Estimated by a model fitted to DFT

We ran surrogate r2SCAN+rVV10 on I-42d AgInS2(110) on I-42d CdSiAs2(110) and found that its work of separation is 1.3 J/m². We ran surrogate r2SCAN+rVV10 on Fm-3m VN(100) on Im-3m Ta(100) and found that its work of separation is 3.9 J/m². When a film of tetragonal Pt<sub>2</sub>Si(101) on cubic SnF<sub>3</sub>(111) is calculated with surrogate r2SCAN+rVV10 (remark: this method failed a lab check: work of separation), the work of separation is 0.5 J/m². We ran surrogate r2SCAN+rVV10 on Fm-3m Ir(111) on Fddd RuGa2(111) (remark: this method failed a lab check: work of separation) and found that its work of separation is 3.7 J/m². We ran surrogate r2SCAN+rVV10 on a film of monoclinic Hf<sub>2</sub>Te(001) on orthorhombic PdGe(011) and found that its work of separation is 1.4 J/m². When La(001) on SiO2(001) (α-cristobalite structure) is calculated with surrogate r2SCAN+rVV10 (remark: this method failed a lab check: a work of adhesion's change between two substrates), the work of separation is 2.9 J/m². When a film of cubic ZrN(100) on orthorhombic NiB(010) is calculated with surrogate r2SCAN+rVV10, the work of separation is 2.3 J/m². We ran surrogate r2SCAN+rVV10 on a film of cubic TiRu(110) on orthorhombic CoB(001) and found that its work of separation is 4.6 J/m². We ran surrogate r2SCAN+rVV10 on a film of cubic LaS(100) on cubic HfN(100) and found that its work of separation is 1 J/m². When Pm-3m VIr3(110) on P63/mmc Co(10-10) is calculated with surrogate r2SCAN+rVV10, the work of separation is 4.3 J/m². When the Ca(001)–Li<sub>3</sub>PO<sub>4</sub>(010) (lithiophosphate type) interface is calculated with surrogate r2SCAN+rVV10 (remark: this method failed a lab check: a work of adhesion's change between two substrates), the work of separation is 0.6 J/m². When a film of orthorhombic SrSn(010) on TaN(10-11) (P-6m2) is calculated with surrogate r2SCAN+rVV10, the work of separation is 1.6 J/m².